At the ML-DFT (r2SCAN) level, orthorhombic Y4ZrAs5 (space group Immm) shows a stiffness coefficient c66 of 56.4 GPa.

According to ML-HSE06 + SOC, the interface of Al0.625In0.375As with Hg0.6875Mg0.3125S0.25Se0.75 (substrate: AlP(001)) has a predicted Eg(In0.375Al0.625As) of 1.28 eV.